# Surrogate-model predictions

| crystal | symmetry | case | theory | surface energy σ [J/m2] |
|---|---|---|---|---|
| cubic AlPtGe | F4̄3m, cubic | (100) face | ML-DFT (r2SCAN) | 1.50 |
| YMg3InSb2Pt2 | C2/m | (100) surface | ML-DFT (r2SCAN) | 0.77 |